Ge2RhSm in P4mm was studied in ML-r2SCAN, where its product of resistivity and electron mean free path along the most favourable axis equals 13.1 ×10⁻¹⁶ Ω m².
CuGa6Pt2 in C2/m was studied in ML-r2SCAN, where its product of resistivity and electron mean free path along the most favourable axis equals 10.3 ×10⁻¹⁶ Ω m².